Rough figures, taken from calculations and perturbed at random

Compound, Symmetry, Case, Functional, Remark, Result
rutile germanium oxide, "P4₂/mnm, #136", nearest-neighbor V_O–V_O pair, approximate HSE06, at or just beyond a band edge in HSE06, transition level ε(0/−2) measured from the VBM 3.82 eV
monoclinic hafnium dioxide, -, nearest-neighbor Ta_Hf–Y_Hf pair, approximate HSE06, -, transition level ε(0/−1) measured from the VBM 4.48 eV
4H-carborundum, "P6₃mc, #186", nearest-neighbor S_C–Ti_Si pair, approximate HSE06, -, transition level ε(+1/0) measured from the VBM 2.56 eV
wurtzite AlN, P63mc, Sc on Al's site next to Y on Al's site, approximate HSE06, -, transition level ε(0/−1) measured from the VBM 5.9 eV
diamond cubic elemental silicon, -, nearest-neighbor Ge_Si–V_Si pair, approximate HSE06, the host may rearrange around Ge_Si–v_Si(-2), transition level ε(−1/−2) measured from the VBM 1.05 eV
h-boron nitride, "P6₃/mmc, #194", nearest-neighbor Mg_B–V_B pair, approximate HSE06, Mg_B–v_B(0) can rearrange into a lower defect; Mg_B–v_B(0) has rearranged away from the named sites; Mg_B–v_B(-1) has rearranged away from the named sites; Mg_B–v_B can rearrange into a lower defect, transition level ε(0/−1) measured from the VBM 2.23 eV
alpha-quartz silicon dioxide, "P3₂21, #154", nearest-neighbor S_O–V_Si pair, approximate HSE06, -, transition level ε(+2/0) measured from the VBM 3.54 eV
zircon-type hafnium orthosilicate, -, nearest-neighbor Si_Hf–Hᵢ pair, approximate HSE06, -, transition level ε(+2/+1) measured from the VBM 0.48 eV
α-aluminium oxide, "R3̄c, #167", nearest-neighbor V_Al–V_O pair, approximate HSE06, -, transition level ε(−1/−2) measured from the VBM 5.22 eV
2H-molybdenum(IV) sulfide, "P6₃/mmc, #194", nearest-neighbor V_Mo–Hᵢ pair, approximate HSE06, -, transition level ε(0/−1) measured from the VBM 0.07 eV
sinoite (disilicon dinitride oxide), -, nearest-neighbor F_O–F_O pair, approximate HSE06, -, transition level ε(+2/0) measured from the VBM 3.75 eV
InGaZnO₄ (indium gallium zinc oxide), "P2/m, #10", "nearest-neighbor W_In–V_Zn pair, alloy in an ordered configuration", approximate HSE06, -, transition level ε(+2/+1) measured from the VBM 0.27 eV